Estimated by a model fitted to DFT

estimated r²SCAN+rVV10 predicts that fcc Ag(111) deposited on tetragonal Fe2B(101) has a separation work of 2.36 J/m2.
estimated r²SCAN+rVV10 gives cubic ZrRu(110) deposited on hexagonal CdS(11-20) (remark: this method failed a lab check: work of separation) a separation work of 2.28 J/m2.
estimated r²SCAN+rVV10 predicts that monoclinic Hf2Te(001) deposited on D022 NbGa3(001) has a separation work of 1.77 J/m2.
estimated r²SCAN+rVV10 gives pyrite-type PdAs2(100) deposited on NaCl-type ThGe(100) a separation work of 2.04 J/m2.
estimated r²SCAN+rVV10 predicts that orthorhombic BaCl2(100) deposited on orthorhombic Ba2ZnAs2(010) has a separation work of 0.44 J/m2.
estimated r²SCAN+rVV10 gives hexagonal WC(10-10) deposited on hexagonal Pt2Si3(10-10) a separation work of 2.79 J/m2.
estimated r²SCAN+rVV10 gives marcasite-type CuSe2(001) deposited on tetragonal YSi2(101) a separation work of 2.58 J/m2.
estimated r²SCAN+rVV10 predicts that body-centered tetragonal In(110) deposited on cubic LuS(100) has a separation work of 1.11 J/m2.
estimated r²SCAN+rVV10 predicts that hexagonal NbN(10-12) deposited on fcc Au(111) has a separation work of 3.5 J/m2.
estimated r²SCAN+rVV10 gives orthorhombic Pt2Ge3(201) deposited on bcc Mo(110) a separation work of 3.86 J/m2.
estimated r²SCAN+rVV10 gives I4/mcm Nb5Si3(100) on Pnma Sr3SiO(010) (remark: this method failed a lab check: work of separation) a separation work of 1.68 J/m2.
estimated r²SCAN+rVV10 gives orthorhombic Nb2B3(010) deposited on cubic RbCaF3(110) (remark: this method failed a lab check: work of separation) a separation work of 0.83 J/m2.